Machine-learning estimates, not calculations

We ran estimated hybrid DFT (HSE06) on Cl migration by the vacancy mechanism in Y2O3 (Ia-3) (bixbyite, on O's site, paired with a vacancy of O, charge +3) and found that its migration barrier is 1.74 eV.

We ran ML-hybrid DFT (HSE06) on a C_{i}-Na_{i} pair in diamond cubic silicon (Fd-3m, cubic) (remark: shallow levels aren't counted) and found that its acceptor ionization energy (0/-) is 1.09 eV.

We ran ML-estimated hybrid DFT (HSE06) on a C_{Ga}-C_{i} pair in wurtzite gallium nitride and found that its complex binding energy (positive if bound) for p-type limit, EF = Ev is 2.02 eV.

We ran estimated hybrid DFT (HSE06) on a Fe_{Si}-V_{Zr} pair in zircon (ZrSiO4) and found that its complex binding energy (positive if bound) for Fe_{Si}^{-} + V_{Zr}^{0} -> (Fe_{Si}-V_{Zr})^{-} is 1.41 eV.

When a Sb_{Ti}-H_{i} pair in rutile titanium dioxide (P42/mnm, tetragonal) is calculated with surrogate hybrid DFT (HSE06), the complex binding energy (positive if bound) for Sb_{Ti}^{0} + H_{i}^{0} -> (Sb_{Ti}-H_{i})^{0} is 0.04 eV.

We ran ML-estimated hybrid DFT (HSE06) on a N_{O}-P_{In} pair in bixbyite indium oxide and found that its complex binding energy (positive if bound) for N_{O}^{+} + P_{In}^{2+} -> (N_{O}-P_{In})^{3+} is 0.95 eV.

When an O_{N}-Li_{i} pair in hexagonal boron nitride is calculated with surrogate hybrid DFT (HSE06), the complex binding energy (positive if bound) for p-type limit, EF = Ev is -2.05 eV.

When a C_{Te}-P_{Zn} pair in cubic zinc telluride is calculated with ML-predicted hybrid DFT (HSE06), the complex binding energy (positive if bound) for n-type limit, EF = Ec is -0.36 eV.